Rough figures, taken from calculations and perturbed at random

## SiC (space group F-43m), As migration by the vacancy mechanism, 3C, on Si's site, paired with a vacancy of Si, charge 0, unpaired electrons: 1
approximate HSE06 results
migration barrier for 3D diffusion: 4.85 eV

## 2H-tungsten(IV) selenide (space group P6_3/mmc), vacancy-Mo pair (V_W–Mo_W)
approximate HSE06 results
Eb for Mo_W^{0} + V_W^{2-} -> (Mo_W–V_W)^{2-} (positive means attraction): -0.32 eV